Machine-learning estimates, not calculations

crystal; functional; remark; result
dinickel silicide (001) on BaAg2(121); ML-r²SCAN+rVV10; -; work of separation per unit area 2.1 J/m^2
Ti2AlN(0001) on zirconium silicon sulfide (001); ML-r²SCAN+rVV10; -; work of separation per unit area 3.2 J/m^2
silica(001) (I-42d) on trigonal praseodymium(III) oxide (0001); ML-r²SCAN+rVV10; -; work of separation per unit area 2.4 J/m^2
Pnma ZrPtGe(100) on I4/mmm BaO2(001); ML-r²SCAN+rVV10; this method failed a lab check: work of separation; work of separation per unit area 6.9 J/m^2
P212121 ZnO2H2(010) on R-3c Ga2O3(0001); ML-r²SCAN+rVV10; -; work of separation per unit area 1.6 J/m^2
Cmcm KCuO2(110) on Fm-3m Li2O(111); ML-r²SCAN+rVV10; -; work of separation per unit area 0.6 J/m^2
Pa-3 CuS2(100) on Fm-3m CrN(100); ML-r²SCAN+rVV10; this method failed a lab check: work of separation; work of separation per unit area 0.9 J/m^2
I23 Bi12SiO20(110) on Fm-3m RbI(110); ML-r²SCAN+rVV10; -; work of separation per unit area 0.6 J/m^2
copper monotelluride (001) on zirconium monotelluride (10-11); ML-r²SCAN+rVV10; -; work of separation per unit area 1.3 J/m^2
iridium(100) on arsenic(0001); ML-r²SCAN+rVV10; -; work of separation per unit area 2.8 J/m^2
Pt(111) on RhSi(110) (FeSi structure); ML-r²SCAN+rVV10; this method has passed no lab check, and failed one on pairs that react; interface separation energy 3.9 J/m^2
ZrMo2(111) on V6Si5(110); ML-r²SCAN+rVV10; -; work of separation per unit area 5.1 J/m^2
VRh3(100) on niobium diboride (0001); ML-r²SCAN+rVV10; -; work of separation per unit area 6 J/m^2
P63/mcm Sc5Ge3(0001) on Fm-3m PtIn2(111); ML-r²SCAN+rVV10; -; work of separation per unit area 2.7 J/m^2
dihafnium sulfide (0001) on ditantalum boride (101); ML-r²SCAN+rVV10; -; work of separation per unit area 4.5 J/m^2
SrPd5(0001) on AgScO2(01-12); ML-r²SCAN+rVV10; this method failed a lab check: work of separation; work of separation per unit area 1.3 J/m^2
Bi2GeO5(100) on cesium tellurium bromide (100); ML-r²SCAN+rVV10; -; work of separation per unit area 0.3 J/m^2
zirconium monotelluride (10-11) on dysprosium dihydride (111); ML-r²SCAN+rVV10; -; work of separation per unit area 1.7 J/m^2
CoPt(001) on calcium fluoride (110); ML-r²SCAN+rVV10; this method failed a lab check: work of separation; work of separation per unit area 0.7 J/m^2
palladium diarsenide (100) on magnesium chloride (0001); ML-r²SCAN+rVV10; this method failed a lab check: work of separation; work of separation per unit area 0.2 J/m^2
P63/mmc Zr(0001) on Cmcm FeAl6(111); ML-r²SCAN+rVV10; -; work of separation per unit area 3.3 J/m^2
VTc(110) on magnesium niobate (010); ML-r²SCAN+rVV10; this method failed a lab check: work of separation; work of separation per unit area 2 J/m^2
I41/amd WB(001) on P6/mmm MgB2(0001); ML-r²SCAN+rVV10; -; work of separation per unit area 4.7 J/m^2
TlErS2(0001) on cubic zinc sulfide (111)A; ML-r²SCAN+rVV10; -; work of separation per unit area 0.3 J/m^2
Cu2MgSiSe4(010) on copper selenophosphate (010); ML-r²SCAN+rVV10; -; work of separation per unit area 0.7 J/m^2
Ti3AlC(100) on Li2CeP2(0001); ML-r²SCAN+rVV10; this method failed a lab check: work of separation; work of separation per unit area 1.4 J/m^2
R-3m MgCN2(01-12) on P3221 SiO2(01-11); ML-r²SCAN+rVV10; -; work of separation per unit area 0.8 J/m^2
SrNbO3(101) on LaPt2(100); ML-r²SCAN+rVV10; -; work of separation per unit area 2.6 J/m^2
F-43m BAs(110) on Fm-3m Cs2PtCl6(110); ML-r²SCAN+rVV10; -; work of separation per unit area 0.3 J/m^2
terbium arsenide (100) on dicalcium silicide (011); ML-r²SCAN+rVV10; this method failed a lab check: work of separation; work of separation per unit area 1.1 J/m^2
Hf3Si2(110) on AgScO2(0001); ML-r²SCAN+rVV10; this method failed a lab check: work of separation; work of separation per unit area 3.5 J/m^2
P63/mmc Nd(0001) on Cmcm ZrSi2(001); ML-r²SCAN+rVV10; -; work of separation per unit area 2.6 J/m^2